Estimates from a network trained on simulations (not calculations):

When non-crystalline P$_{0.54}$Al$_{0.42}$Zr$_{0.04}$O$_{2.06}$ is calculated with ML-r²SCAN+rVV10 (remark: a learned potential made the glass), the formation energy is -2.8 eV/atom.

When Sc2PtSn2 in C2/m is calculated with ML-r²SCAN, the formation energy is -0.8 eV/atom.

When La$_{3}$TlAg$_{2}$Se$_{6}$ (lanthanum thallium silver selenide) in R$\bar{3}$m is calculated with ML-r²SCAN and r²SCAN+rVV10, the static dielectric constant is 19.

When the (1 1 1) surface plane of NaNbO$_{4}$ (sodium niobium oxide) in P2$_{1}$/c is calculated with ML-r²SCAN, the ionization potential is 6.0 eV.

When TaMo$_{3}$Al$_{2}$B$_{2}$ (tantalum molybdenum aluminum boride) in P3m1 is calculated with ML-r²SCAN, quasi-harmonic to first order, the mean linear thermal expansion at 300 K by r2SCAN is 7 10⁻⁶/K.

When the (11$\bar{2}$0) surface plane of intermetallic Be$_{8}$Co$_{2}$Ni$_{11}$ in R$\bar{3}$ is calculated with ML-r²SCAN, the work function is 4.6 eV.

We ran ML-r²SCAN+rVV10 on amorphous Mg41Sn32Zn15In12 oxide (remark: a learned potential made the glass) and found that its density is 5.4 g/cm³.

When InP (111)B covered by Tc (0001) is calculated with ML-r²SCAN+rVV10 (remark: this method failed a lab check), the work of separation is 3.2 J/m².

We ran ML-r²SCAN on GeO2-MgO-HfO2 glass (molar ratio 45:44:11) (remark: a learned potential made the glass) and found that its static dielectric constant is 10.

We ran ML-r²SCAN on the (103) face of NdCu2Ga2 in No. 139 and found that its work function is 3.9 eV.

When the (1 0 0) surface plane of Co$_{3}$Ni$_{3}$Hg$_{4}$Se$_{2}$S$_{2}$ in Cmcm is calculated with ML-r²SCAN+rVV10, the work function is 4.7 eV.

We ran ML-r²SCAN on Al$_{2}$Ag$_{4}$GeTe$_{3}$ in R$\bar{3}$m and found that its shear modulus is 14 GPa.

We ran an ML model of the study of adsorption in HSE06 (starting from r²SCAN's structures) on the (0001) surface of Hf2B in R-3m and found that its adsorption energy of O by HSE06 is -3.5 eV.

When crystalline TiNb on amorphous HfO2 is calculated with ML-r²SCAN (remark: a learned potential made the glass), the unrelaxed work of separation is 3.8 J/m².

When C$_{2}$H$_{8}$Cl$_{2}$N$_{4}$NiTe$_{2}$ in I4$_{1}$/amd is calculated with ML-r²SCAN+rVV10, the shear modulus is 9 GPa.

When C and N on each other's sites in C13H15Cl4NO4 in P21 (charge: 0) is calculated with ML-r²SCAN+U, the energy to exchange two nearby atoms is 1.0 eV.